| Formula | Symmetry | Method | Plasma energy [eV] |
|---|---|---|---|
| Sr4Cu3ReO12 | R3m | ML-r²SCAN+U | 0.92 |
| Hf8TaPt4C6S10 | Pccm | ML-r2SCAN | 2.70 |
| CrMn2Pt | P4/mmm | ML-r2SCAN | 4.41 |
| Bi3Pd4Pb4 | Cm | ML-r2SCAN | 3.51 |
| Nb12SnSb3 | Pmmm | ML-r2SCAN | 2.56 |
| CaOsAuGe2 | I-4m2 | ML-r2SCAN | 3.76 |
| CoIrGaAl | F-43m | ML-r2SCAN | 4.57 |
| SrLaInZn | F-43m | ML-r2SCAN | 3.36 |